CdBe$_3$Te$_4$ (cadmium beryllium telluride) [P-43m, cubic], interstitial Na (Na$_{\mathrm{i}}$), under the most favorable growth conditions for the defect by ML-r²SCAN+rVV10 with HSE06 band edges (remark: further charges may be stable) => formation energy with Fermi level in mid gap 1.8 eV
ordered SrGa$_{0.25}$Al$_{0.75}$ [Pmm2, orthorhombic] by ML-hybrid DFT (HSE06) => estimated band gap 0.0 eV
CuZnGaF$_6$ (copper zinc gallium fluoride) [P-31c, trigonal], (0001)-oriented surface by ML-DFT (r2SCAN) => surface energy 0.3 J/m2
film of NdGa$_2$ (10-11) on ZnGeO$_3$ (0001) by ML-r²SCAN+rVV10 with HSE06 band edges (remark: this method failed a lab check; 4f levels left out) => electron barrier 0.3 eV
V$_2$H on top of CdTe (001) by ML-DFT (r2SCAN) => interface energy 1.0 J/m²
Ca$_9$FHO$_{11}$Zn$_2$ [R-3m, rhombohedral] by ML-r²SCAN+rVV10 => estimated band gap 3.7 eV
largely disordered Al3Y on amorphous SiO2 by ML-DFT (r2SCAN) (remark: a learned potential made the glass) => unrelaxed work of separation 1.8 J/m²
monolayer PtSe2 on Sn(101) by ML-r²SCAN+rVV10 => unrelaxed work of separation 0.5 J/m²